We used a machine-learned model to estimate what the named method would give for every value below; these are not calculations or measurements. Some random noise has been added.

Applied to the S-on-O substitution next to one Li atom in an interstitial position in rutile TiO2, ML-estimated HSE06 gives the pair dissociation energy (energy needed to split the neutral pair into isolated neutral defects) as about 0.4 eV.
Note that the ML-estimated HSE06 attachment energy (one extra neutral interstitial joining a neutral cluster, positive if bound) for the Cr interstitial added to a vacancy whose nearest neighbours include four Zn in Si is 1.6 eV.
For rutile GeO2 containing one Pt atom in place of a host Ge atom and Au at a site normally held by Ge as nearest neighbours, ML-estimated HSE06 gives the binding energy (energy released when two neutral defects form a neutral pair) as about 0.4 eV.
Result for one Ag atom in an interstitial position in the first coordination shell of a substitutional Mg atom in Ge (remark: all defects neutral), ML-estimated HSE06 level, pair binding energy: about 2.48 eV.
With ML-estimated HSE06, the neutral-pair binding energy for the nearest-neighbour configuration of W at an interstitial site and a single Nb interstitial in CdTe is 3.5 eV.
Property: segregation energy (negative when the best interface site is more stable than a site inside the semiconductor); system: an extra O atom between lattice sites sitting between the Mo film and the Si(110) surface (remark: an idealized interface); ML-estimated r2SCAN value: -0.29 eV.
ML-estimated HSE06 | the Ti_i defect attached to the vacancy-dopant cluster As2V in silicon | neutral-interstitial binding energy | 2.33 eV
The ML-estimated HSE06 result for the binding energy (separated minus paired, all defects neutral) of the Zn_i defect immediately neighbouring one Si atom in place of a host O atom in anatase TiO2 is 0.5 eV.
Result for the nearest-neighbour configuration of the Ag interstitial and the O_Si substitutional defect in SiGe, ML-estimated HSE06 level, neutral-pair binding energy (positive when the pair is more stable than its separate neutral parts): 2.1 eV.
ML-estimated r2SCAN relaxed adhesion energy (work per area to split the interface, minimized over which surface keeps the impurity) for the Ru(0001)/TaN(001) (rock salt structure) stack with Cl at an areal density of 8.3 nm^-2 between the layers (remark: not checked against measurements): 0.54 J/m².
The work of separation that ML-estimated r2SCAN+rVV10 assigns to a film of In(101) on rock salt-type TaN(110) with Al at a dose of 2.8e14 cm^-2 at the interface (remark: this method has passed no lab check, and failed one on pairs that react) is 2.0 J/m².
If ML-estimated r2SCAN is used for the Co_i defect at an interface site in the Y3Si5/SiGe(001) stack (remark: an idealized interface), the resulting segregation energy (dopant energy at the best interface site minus that inside the semiconductor) is about -1.2 eV.
Note that the ML-estimated HSE06 trap binding energy (last interstitial only, all species neutral, positive if trapped) for germanium containing an extra Li atom between lattice sites attached to a complex of one vacancy and two Se on adjoining lattice sites is 2.01 eV.
Here the neutral-state binding energy for the nearest-neighbour configuration of the Ru_i defect and an interstitial Au atom in zinc-blende GaSb is given by ML-estimated HSE06 as about 0.9 eV.
